# Learned estimates of DFT results

[ML-r2SCAN with HSE06 band edges] Au3Cu on α-Ga2O3(11-20) (remark: this method failed a lab check): Schottky barrier Φn = 1.18 eV
[ML-r2SCAN+rVV10] Ga2Se4Te [I4/m], (100) surface: VBM depth below vacuum = 6.06 eV
[ML-r2SCAN on a learned potential's paths] Ag2GeS3 [Cmc21], Ag migration by the interstitial mechanism, charge: 1, path: the easiest: activation barrier for hopping = 0.06 eV
[ML-r2SCAN+rVV10] BiO3Sc [P21/m], (001) surface, from the bulk band edges: VBM depth below vacuum = 5.26 eV
[ML-r²SCAN] Ca9Ga10Mg4Na6Zn6 [Pbcm]: bulk modulus = 37.2 GPa
[ML-r²SCAN] V3Ru4Pt2 [Ama2] (remark: without LO-TO splitting): highest optical phonon frequency at Γ = 275 cm^-1
[ML-HSE06] MoSSe [R3m], nitrogen substituting for selenium (N_{Se}) (remark: further charges may be stable): (0/−1) defect level above the top of the valence band = 0.15 eV
[ML-r2SCAN+rVV10] Co(0001)/Ti2N(110) (remark: this method failed a lab check): separation work = 3.60 J/m2